Predictions of a model fitted to DFT for materials that may not exist (not calculations):

Formula, Symmetry, Theory, Remark, Result
CaBiF5, "C2/c, No. 15", ML-r²SCAN+U, -, shear modulus of elasticity 26.1 GPa
Si0.09375Ge0.90625/Zn0.625Cd0.375S0.375Se0.625 interface on a (001) Si0.75Ge0.25 substrate, -, ML-HSE06 with spin–orbit coupling, this method failed a lab check, CBM of Zn0.625Cd0.375S0.375Se0.625 relative to Si0.09375Ge0.90625 -0.28 eV